However they are worded, all statements below give machine-learned estimates of the named method's results, not calculations or measurements. Some random noise has been added.

Estimated r2SCAN+rVV10 interfacial work of separation for the Ta(110)/C-ended Ti3AlC(111) (antiperovskite structure) interface after the addition of F at an areal density of 13.9 nm^-2 (remark: this method has passed no lab check, and failed one on pairs that react): 1.67 J/m2.
Estimated r2SCAN separation energy per unit area (after relaxation, impurity kept on the side that minimizes the energy) for the Au(001)-on-TiN(001) (rock salt structure) interface carrying O at a dose of 1.4e15 cm^-2 (remark: not checked against measurements): about 0.1 J/m².
We consider an overlayer of Sn(100) on ZnAl2O4(001) (spinel structure) with 6.9e14 N atoms per square centimetre at the buried interface (remark: not checked against measurements), for which the estimated r2SCAN relaxed work of separation (impurity left on the energetically preferred surface) is 0.78 J/m2.
When Rh(001)/CaF2(111) (fluorite structure) with 4.9 Si atoms per square nanometre between film and substrate (remark: not checked against measurements) is treated with estimated r2SCAN, the relaxed separation work is about 0.4 J/m2.
Applied to B-type pentoxide-type Nb2O5(111) coated with Ru(0001), with N at 0.75 monolayer coverage at the boundary (remark: this method failed a lab check: a work of adhesion's change between two substrates), estimated r2SCAN+rVV10 gives the relaxed separation work as 0.3 J/m2.
At the estimated r2SCAN level, the work of separation for CuZn(110) in contact with Ni2B(101) (CuAl2 structure) across an interface containing H at a coverage of 0.44 ML (remark: not checked against measurements) is 2.1 J/m2.
At the estimated r2SCAN+rVV10 level, the film-substrate work of separation (including relaxation, with the impurity remaining on the surface where it is more stable) for bixbyite-type In2O3(110) covered first with O at an areal density of 5.5 nm^-2 and then with RuAl(110) (remark: this method failed a lab check: a work of adhesion's change between two substrates) is 1.9 J/m2.
Result for Ti-ended 312 MAX-type Ti3AlC2(0001) covered first with 10.8 P atoms per square nanometre and then with Ni(111) (remark: this method has passed no lab check, and failed one on pairs that react), estimated r2SCAN+rVV10 level, impurity-modified work of separation: 4.5 J/m2.
The estimated r2SCAN number for the separation energy per unit area (after relaxation, impurity kept on the side that minimizes the energy) of the Sb(0001)/orthorhombic perovskite-type LaGaO3(120) junction incorporating N at a dose of 4.1e14 cm^-2 (remark: not checked against measurements) is about 0.01 J/m².
We report the estimated r2SCAN work of separation (relaxed, with the impurity staying on whichever surface gives the lower energy) for the NiAl(110)/TaN(110) (rock salt structure) interface after the addition of 8.6 atoms/nm² of O (remark: not checked against measurements) as 0.0 J/m².
For the relaxed interfacial work of separation of the Bi(0001)/TaN-ended tungsten carbide-type TaN(10-11) interface with an amount of B equivalent to 1.50 ML (remark: not checked against measurements), estimated r2SCAN yields 0.9 J/m².
For Zr-ended Zr2SnC(0001) (211 MAX structure) coated with CuZn(110), with 3.1e14 B atoms per square centimetre at the boundary (remark: this method has passed no lab check, and failed one on pairs that react), the interfacial work of separation expected from estimated r2SCAN+rVV10 is 4.20 J/m2.
Applied to fluorite-type CaF2(110) covered first with Cl at a coverage of 0.39 ML and then with TiN(001) (remark: not checked against measurements), estimated r2SCAN gives the relaxed work of separation (impurity left on the energetically preferred surface) as 0.3 J/m2.
